These calculated values have been blurred a little, so none is exact

crystal; symmetry; system; functional; kinetic barrier to long-range diffusion (within the (0 0 1) plane) [eV]
GaN; P63mc; interstitial Cu [+1], wurtzite; approximate r2SCAN; 0.66